Rough figures, taken from calculations and perturbed at random

bixbyite scandium oxide, interstitial Ta diffusion, +5 charge state by approximate DFT-HSE06 (remark: r2SCAN's barrier changed by -0.33 eV from the smaller supercell to the larger, so it may not be converged in the cell's size) -> migration barrier (in all three dimensions) 3.21 eV
orthorhombic yttrium fluoride, interstitial Ru diffusion, +1 charge state, unpaired electrons: 1 by approximate DFT-r2SCAN -> migration barrier (along [0 1 0]) 1.43 eV
diamond-cubic silicon, vacancy-assisted diffusion of substitutional N on Si sites, neutral, unpaired electrons: 1 by approximate DFT-HSE06 (remark: The program warned of excitonic_instability at the lowest form or on the highest hop, so an electronic state may not be the lowest) -> migration barrier (in all three dimensions) 3.62 eV
bixbyite yttrium oxide, interstitial Mg diffusion, +2 charge state by approximate DFT-r2SCAN -> migration barrier (in all three dimensions) 0.87 eV
4H-silicon carbide, vacancy-assisted diffusion of substitutional S on Si sites, -2 charge state by approximate DFT-r2SCAN -> migration barrier (within the (0 0 1) plane) 4.93 eV
corundum alumina, interstitial Pd diffusion, neutral by approximate DFT-HSE06 -> migration barrier (within the (0 0 1) plane) 1.48 eV
SnO2 [P42/mnm], Fe migration by the interstitial mechanism, rutile, charge +3, unpaired electrons: 5 by approximate DFT-r2SCAN -> migration barrier (along [0 0 1]) 0.18 eV
rock-salt magnesium oxide, interstitial B diffusion, +3 charge state by approximate DFT-r2SCAN -> migration barrier (in all three dimensions) 2.55 eV
HfSiO4 [I41/amd], Al migration by the interstitial mechanism, zircon-type, charge +1 by approximate DFT-r2SCAN -> migration barrier (in all three dimensions) 1.66 eV
MoS2 [P63/mmc], Si migration by the interstitial mechanism, bulk 2H, charge +2 by approximate DFT-r2SCAN -> migration barrier (within the (0 0 1) plane) 1.22 eV
Ge [Fd-3m], Ta migration by the interstitial mechanism, diamond-cubic, charge +2, unpaired electrons: 3 by approximate DFT-r2SCAN -> migration barrier (in all three dimensions) 1.84 eV
zinc-blende aluminum arsenide, interstitial vanadium diffusion, neutral, unpaired electrons: 5 by approximate DFT-HSE06 -> migration barrier (in all three dimensions) 0.72 eV
C54 titanium disilicide, vacancy-assisted diffusion of substitutional vanadium on Ti sites by approximate DFT-r2SCAN -> migration barrier (along [0 1 1]) 3.79 eV
ZnSe [F-43m], N migration by the vacancy mechanism, zinc-blende, on Se's site, paired with a vacancy of Se, charge +1 by approximate DFT-r2SCAN -> migration barrier (in all three dimensions) 2.87 eV
TiO2 [I41/amd], Au migration by the interstitial mechanism, anatase, charge +3 by approximate DFT-r2SCAN -> migration barrier (in all three dimensions) 1.87 eV
fluorite-type cobalt disilicide, vacancy-assisted diffusion of substitutional Mn on Co sites by approximate DFT-r2SCAN (remark: The search reached its limit of time before it had tried every likely hop, so a lower path is likelier than usual) -> migration barrier (at least along [0 1 1]) 1.46 eV